Surrogate-model predictions for real and hypothetical materials (not first-principles results)

IrFeNb14 in P4/mmm by ML-r2SCAN -> plasma frequency 5.56 eV
amorphous Si11Ge9Te64Se16 by ML-r²SCAN+rVV10 (remark: a learned potential made the glass) -> density 4.94 g/cm³
RuCuLaBaO6 in I-4 by ML-r²SCAN+U and HSE06 -> electronic permittivity 6.16
SnGa4Zr3Se15 in P-1 by ML-G0W0 with spin-orbit coupling -> estimated band gap 1.34 eV